Values estimated by a neural network for possibly hypothetical materials (not calculations).

Zr3Al3Fe2Ru4 (Pmm2)
functional: ML-DFT (r2SCAN)
interband ε2 (1.25 eV): 27.0

Sr3GeS4 (Pmn21)
functional: ML-r2SCAN+rVV10
density: 3.63 g/cm³

La5C3N (P63mc)
functional: ML-DFT (r2SCAN)
isochoric specific heat at 298 K: 0.273 J/(g K)

Sr5MnAg2 (Pbam)
functional: ML-DFT (r2SCAN)
reflectance (450 nm): 56.0 %

FeTaO4 (P21/c), at 300 K
functional: ML-r2SCAN+U
four phonon percent of heat carrying phonons scattering: 9.2

film of cubic CdSe(110) on rhombohedral CdCN2(01-12)
functional: ML-r2SCAN+rVV10
shortest distance across: 2.34 Å

Ca2CoPoO6 (P21/c)
functional: ML-r2SCAN shifted to the HSE06 gap
birefringence at 589 nm: 0.115

Sc2PdSbSi (C2/m)
functional: ML-DFT (r2SCAN)
interband ε2 (1.5 eV): 18.5